Estimated by a model fitted to DFT

## 4H-carborundum (P6_3mc), C–F defect pair (C(Si)–F(Si))
surrogate HSE06 results
binding energy (positive if they attract) (Fermi level at mid-gap): 0.89 eV

## alpha-quartz silicon(IV) oxide, Be–vacancy defect pair (Be(Si)–V(Si))
ML-predicted HSE06 results
binding energy (positive if they attract) (Fermi level at the valence band's top): 2.57 eV

## alpha-Al2O3 (R-3c), B on Al's site next to C on O's site
ML-HSE06 results
binding energy (positive if they attract) (between neutral defects): 1.29 eV

## elemental silicon-I, Fe–Mn defect pair (Fe(i)–Mn(i))
ML-predicted HSE06 results
binding energy (positive if they attract) (between neutral defects): 0.57 eV

## beta-gallium sesquioxide, W–O defect pair (W(Ga)–O(i))
ML-predicted HSE06 results
binding energy (positive if they attract) (Fermi level at the conduction band's bottom): 1.06 eV

## wurtzite GaN (P63mc), Mn on Ga's site next to interstitial Fe
surrogate HSE06 results
binding energy (positive if they attract) (Fermi level at the conduction band's bottom): 0.74 eV

## rutile titanium(IV) oxide, Sn–Y defect pair (Sn(Ti)–Y(Ti))
ML-estimated HSE06 results
binding energy (positive if they attract) (Sn_Ti(0) + Y_Ti(0) → Sn_Ti–Y_Ti(0)): -0.06 eV

## cubic diamond (carbon), Si–Na defect pair (Si(C)–Na(i))
ML-estimated HSE06 results
binding energy (positive if they attract) (between neutral defects): -0.18 eV